Estimated by a model fitted to DFT

1. Pd (100)/ZrB2 (10-11) stack: estimated r2SCAN+rVV10 work of separation 4.15 J/m²
2. CrB4 (100)/Zr3Te (100) stack: estimated r2SCAN+rVV10 work of separation 4.54 J/m²
3. PrPt2 (111)/Ti3Al (0001) stack: estimated r2SCAN+rVV10 work of separation 3.61 J/m²
4. Ni3Si (100)/A15 W (100) stack: estimated r2SCAN+rVV10 work of separation 6.15 J/m²